Properties predicted by machine learning for materials that may not exist (not calculations):

With ML-r2SCAN+U, we obtain for Ca₄MnO₈Ta (P1̄) a shear modulus of 69 GPa. Calculations on CuS₂Sr (P4/nmm) with ML-r2SCAN yield a shear modulus of 27.0 GPa. With ML-r2SCAN+rVV10, we obtain for C₇H₃O₂N₂Cl (P1̄) a shear modulus of 6.0 GPa. Calculations on RhLaS3 (Pnma) with ML-r2SCAN yield a shear modulus of 48.0 GPa.